ML-r2SCAN+rVV10 with HSE06 band edges gives NiSi2(110) deposited on BaZrN2(001) (remark: this method failed a lab check) a Schottky barrier height for electrons of 1.6 eV.

ML-r2SCAN+rVV10 with HSE06 band edges predicts that Al(100) deposited on BPO4(100) (remark: this method failed a lab check) has a Schottky barrier height for electrons of 1.8 eV.

ML-r2SCAN+rVV10 with HSE06 band edges predicts that P4/mmm NbRu(111) on P42/nmc HfO2(001) (remark: this method failed a lab check) has a Schottky barrier height for electrons of 1.6 eV.

ML-r2SCAN+rVV10 with HSE06 band edges predicts that Fd-3m MgCu2(100) on P-3m1 BaMg2As2(0001), fit 2 (remark: this method failed a lab check) has a Schottky barrier height for electrons of 0.4 eV.

ML-r2SCAN+rVV10 with HSE06 band edges gives R-3m Bi(0001) on P42/mnm SnO2(100) (remark: this method failed a lab check) a Schottky barrier height for electrons of -0.4 eV.

ML-r2SCAN+rVV10 with HSE06 band edges gives VNi3(001) deposited on AlGaN2(010) [wurtzite (10-10)] (remark: this method failed a lab check) a Schottky barrier height for electrons of 1.8 eV.

ML-r2SCAN+rVV10 with HSE06 band edges gives WB(001) deposited on BaTe3(100) (remark: this method failed a lab check) a Schottky barrier height for electrons of 0.8 eV.

ML-r2SCAN+rVV10 with HSE06 band edges gives RuAl(110) deposited on CsS(101) (remark: this method failed a lab check) a Schottky barrier height for electrons of 1.4 eV.

ML-r2SCAN+rVV10 with HSE06 band edges gives CoSi2(111) deposited on Pr2O2Te(103) (remark: this method failed a lab check; 4f levels left out) a Schottky barrier height for electrons of 1.2 eV.

ML-r2SCAN+rVV10 with HSE06 band edges predicts that Pbcn Mo2C(111) on I4/mmm OsAl2(001) (remark: this method failed a lab check) has a Schottky barrier height for electrons of 0.5 eV.

ML-r2SCAN+rVV10 with HSE06 band edges gives Im-3m Ta(100) on I4/mmm Ba2PbO4(001) (remark: this method failed a lab check) a Schottky barrier height for electrons of -0.3 eV.

ML-r2SCAN+rVV10 with HSE06 band edges predicts that HfMo2(110) deposited on Cu3NbS4(110) (remark: this method failed a lab check) has a Schottky barrier height for electrons of 0.9 eV.

ML-r2SCAN+rVV10 with HSE06 band edges predicts that Fm-3m TiN(100) on I41/amd HfSiO4(110) (remark: this method failed a lab check) has a Schottky barrier height for electrons of 1.6 eV.

ML-r2SCAN+rVV10 with HSE06 band edges predicts that LaMg2(110) deposited on Fe2O3(01-12) (remark: this method failed a lab check) has a Schottky barrier height for electrons of 0.9 eV.

ML-r2SCAN+rVV10 with HSE06 band edges predicts that Ag(111) deposited on CuScO2(11-20), fit 2 (remark: this method failed a lab check) has a Schottky barrier height for electrons of 2.2 eV.

ML-r2SCAN+rVV10 with HSE06 band edges gives TiN(100) deposited on BGaAs2(100) [P-4m2] [zincblende (110)] (remark: this method failed a lab check) a Schottky barrier height for electrons of 1.1 eV.

ML-r2SCAN+rVV10 with HSE06 band edges predicts that P63/mcm Ta5N6(0001) on P21 Te2O5(001) (remark: this method failed a lab check) has a Schottky barrier height for electrons of 0.6 eV.

ML-r2SCAN+rVV10 with HSE06 band edges gives I4/mmm MoSi2(001) on Pnma Ca3AsN(100) (remark: this method failed a lab check) a Schottky barrier height for electrons of 1.6 eV.

ML-r2SCAN+rVV10 with HSE06 band edges gives TaO2(100) deposited on PbBrF(001) (remark: this method failed a lab check) a Schottky barrier height for electrons of 0.1 eV.

ML-r2SCAN+rVV10 with HSE06 band edges gives Sb2Te(0001) deposited on ZnF2(100) (remark: this method failed a lab check) a Schottky barrier height for electrons of 0.7 eV.

ML-r2SCAN+rVV10 with HSE06 band edges predicts that Sr2Nb5O9(001) deposited on SrCN2(01-12) (remark: this method failed a lab check) has a Schottky barrier height for electrons of 1.4 eV.

ML-r2SCAN+rVV10 with HSE06 band edges predicts that Pm-3m TmTl(100) on Fm-3m CaS(100) (remark: this method failed a lab check; 4f levels left out) has a Schottky barrier height for electrons of 0.2 eV.

ML-r2SCAN+rVV10 with HSE06 band edges predicts that NdSe(100) deposited on FeAs2(101) (remark: this method failed a lab check; 4f levels left out) has a Schottky barrier height for electrons of 0.9 eV.

ML-r2SCAN+rVV10 with HSE06 band edges gives Ag(110) deposited on GdTaO4(001) (remark: this method failed a lab check; 4f levels left out) a Schottky barrier height for electrons of 1.0 eV.